{"formula": "La2CoCuSiNiAu", "sg": "F-43m", "xc": "ML-r2SCAN", "reflectance (633 nm) [%]": 54.4}
{"formula": "DyAgSn", "sg": "P63mc", "xc": "ML-r2SCAN", "interband ε2 (1.25 eV)": 14.7}